Machine-learning estimates, not calculations

bismite-type Bi2O3(010)/Mo(110) interface by estimated r²SCAN+rVV10 (remark: this method failed a lab check: a work of adhesion's change between two substrates) => work of separation 1.52 J m⁻²